ML estimates for real and hypothetical materials

Pt3Hf on amorphous HfO2
functional: ML-DFT (r2SCAN)
remark: a learned potential made the glass; this method failed a lab check
eWF: 4.52 eV